Estimates, from a fitted model

# ML-estimated highest phonon frequency [cm⁻¹]
Cr3K3As2O14: 1005
LiPrPt2O8 (P-1): 707
TiFeBi0.77Nd0.23PbO6: 716
BaYO3 (Pnma): 597
ZrCuMoO6: 910
Mg11C2N10: 1906
Zn3La2S3O15: 1182
Zr(TeO4)2: 906
HfCoGe: 292
Li3S7P5O35: 1446
Mo2CaBaSe8: 354
Ti4O9: 826
Ba2F7Sc: 505
HoErSi: 261
Co2S3 (cobaltic sulfide): 403
Cs1.99Rb0.01PdCl6: 343
SnGeSe3: 303
VCs3O3: 684
Er0.25Dy0.75Bi: 144
Ru4CeS12: 469
Eu3YB4O12: 1213
C2CdO2: 1896
Bi3MgO5: 625
CrO2Br2: 901
Tm2SiS5 (P21/c): 553
Sr0.96Ba0.04CO3 (Pnma): 1560
Sr2Fe0.95Co0.05TeO6: 760
RbTa2.99Co0.01HgCl9: 412
Yb0.95Er0.05Se: 155
TaGeAs: 283
ZnY2SrO5: 675
LiBiP2S6: 588